1. Sc3RuC4 on CdZnTe2(001): ML-DFT (r2SCAN) interface energy E_int -0.26 J m-2
2. TiB₂/CdSe (0001) Schottky junction: ML-DFT (r2SCAN) interface energy E_int 1.49 J m-2
3. Ni2Ge on GaN(000-1): ML-DFT (r2SCAN) interface energy E_int 1.76 J m-2
4. TaPd3 on InAlP2(110): ML-DFT (r2SCAN) interface energy E_int 0.53 J m-2
5. ZrPd₃/Ga₂AsP (110) Schottky junction: ML-DFT (r2SCAN) interface energy E_int 1.00 J m-2
6. C₄₉-TiSi₂/AlGaAs₂ (001) Schottky junction: ML-DFT (r2SCAN) interface energy E_int 0.77 J m-2
7. TiRh₃/GaSb (100) Schottky junction: ML-DFT (r2SCAN) interface energy E_int 0.36 J m-2
8. Au₃Cu/4H-SiC (0001) Schottky junction: ML-DFT (r2SCAN) interface energy E_int 1.40 J m-2
9. VPd₃/AlGaSb₂ (110) Schottky junction: ML-DFT (r2SCAN) interface energy E_int -0.30 J m-2
10. Lu₅Si₃/AlP (001) Schottky junction: ML-DFT (r2SCAN) interface energy E_int 0.15 J m-2
11. Ni₃Ge/AlGaSb₂ (001) Schottky junction: ML-DFT (r2SCAN) interface energy E_int 0.82 J m-2
12. WC/Ga₂AsP (001) Schottky junction: ML-DFT (r2SCAN) interface energy E_int 2.52 J m-2
13. TiS on AlAs(001): ML-DFT (r2SCAN) interface energy E_int 0.84 J m-2
14. TaV2 on InP(001): ML-DFT (r2SCAN) interface energy E_int -0.38 J m-2
15. CoSi₂/O-terminated diamond (111) Schottky junction: ML-DFT (r2SCAN) interface energy E_int -4.92 J m-2
16. La2Ni3 on Si(001), with segregated Ge: ML-DFT (r2SCAN) interface energy E_int -1.17 J m-2
17. IrO₂/ZnS (001) Schottky junction: ML-DFT (r2SCAN) interface energy E_int 0.09 J m-2
18. HfCo2 on 4H-SiC(000-1): ML-DFT (r2SCAN) interface energy E_int 1.40 J m-2
19. NiBi2 on ZnO(0001): ML-DFT (r2SCAN) interface energy E_int 0.91 J m-2
20. NiSi₂/AlGaN₂ (0001) Schottky junction: ML-DFT (r2SCAN) interface energy E_int 1.16 J m-2
21. Ru₂B₃/4H-SiC (0001) Schottky junction: ML-DFT (r2SCAN) interface energy E_int 1.21 J m-2
22. TaPt₂/InAs (110) Schottky junction: ML-DFT (r2SCAN) interface energy E_int 1.04 J m-2
23. TiAl3 on AlP(001): ML-DFT (r2SCAN) interface energy E_int 1.10 J m-2
24. Mg2Er on InGaP2(110): ML-DFT (r2SCAN) interface energy E_int -1.34 J m-2